Approximate values from a learned model for known or invented materials (not calculations).

Calculations on a-Ga$_{59}$Ta$_{12}$Te$_{29}$ with ML-r2SCAN with HSE06's shift (remark: a learned potential made the glass; this method failed a lab check) yield a predicted Tauc gap of 1.1 eV. With ML-r2SCAN with HSE06's shift, we obtain for a-Sb$_{18}$Te$_{56}$S$_{26}$ (remark: a learned potential made the glass; this method failed a lab check) a predicted Tauc gap of 0.7 eV. With ML-r2SCAN with HSE06's shift, we obtain for amorphous B53Si37P10 oxide (remark: a learned potential made the glass; this method failed a lab check) a predicted Tauc gap of 8.0 eV. Calculations on amorphous Si79Ni13P8 oxide with ML-r2SCAN with HSE06's shift (remark: a learned potential made the glass; this method failed a lab check) yield a predicted Tauc gap of 5.9 eV. Calculations on amorphous Al44La35Ge21 oxide with ML-r2SCAN with HSE06's shift (remark: a learned potential made the glass; this method failed a lab check) yield a predicted Tauc gap of 5.6 eV. Calculations on amorphous 44.8PbO–43.8TeO$_2$–4.2La$_2$O$_3$–7.3ZnO (mol%) with ML-r2SCAN with HSE06's shift (remark: a learned potential made the glass; this method failed a lab check) yield a predicted Tauc gap of 3.4 eV. Calculations on amorphous 53Al$_2$O$_3$–17.9Na$_2$O–29.1ZrO$_2$ (mol%) with ML-r2SCAN with HSE06's shift (remark: a learned potential made the glass; this method failed a lab check) yield a predicted Tauc gap of 5.6 eV. With ML-r2SCAN with HSE06's shift, we obtain for a-Si$_{0.46}$Al$_{0.3}$Ca$_{0.24}$O$_{0.644}$N$_{0.644}$ (remark: a learned potential made the glass; this method failed a lab check) a predicted Tauc gap of 4.9 eV. With ML-r2SCAN with HSE06's shift, we obtain for amorphous 29.9Al$_2$O$_3$–46.8SnO$_2$–13SiO$_2$–10.4WO$_3$ (mol%) (remark: a learned potential made the glass; this method failed a lab check) a predicted Tauc gap of 3.9 eV. Calculations on amorphous Si69Al31 oxynitride with 44% N with ML-r2SCAN with HSE06's shift (remark: a learned potential made the glass; this method failed a lab check) yield a predicted Tauc gap of 5.3 eV. With ML-r2SCAN with HSE06's shift, we obtain for amorphous In56Mg24W20 oxide (remark: a learned potential made the glass; this method failed a lab check) a predicted Tauc gap of 3.6 eV. Calculations on amorphous Ti48Sr38Al14 oxide with ML-r2SCAN with HSE06's shift (remark: a learned potential made the glass; this method failed a lab check) yield a predicted Tauc gap of 4.6 eV. With ML-r2SCAN with HSE06's shift, we obtain for a-Ge$_{47}$Se$_{33}$Ta$_{20}$ (remark: a learned potential made the glass; this method failed a lab check) a predicted Tauc gap of 1.2 eV. With ML-r2SCAN with HSE06's shift, we obtain for a-Nb$_{0.57}$Zr$_{0.25}$Ba$_{0.18}$O$_{1.329}$N$_{0.517}$ (remark: a learned potential made the glass; this method failed a lab check) a predicted Tauc gap of 3.3 eV. Calculations on a-Bi$_{0.65}$Si$_{0.23}$Sc$_{0.12}$O$_{1.195}$N$_{0.28}$ with ML-r2SCAN with HSE06's shift (remark: a learned potential made the glass; this method failed a lab check) yield a predicted Tauc gap of 3.0 eV. With ML-r2SCAN with HSE06's shift, we obtain for amorphous 87.8SiO$_2$–10.2ZrO$_2$–2Ta$_2$O$_5$ (mol%) (remark: a learned potential made the glass; this method failed a lab check) a predicted Tauc gap of 6.0 eV.